Values estimated by a neural network for materials that may not exist

(10-11)-oriented GaGeS3 surface (space group No. 162); ML-r2SCAN+rVV10; surface energy γ: 0.31 J/m2
(1 1 -1)-oriented BeV2O6 surface (space group No. 15), from the bulk band edges; ML-hybrid DFT (HSE06); ionization energy: 10.02 eV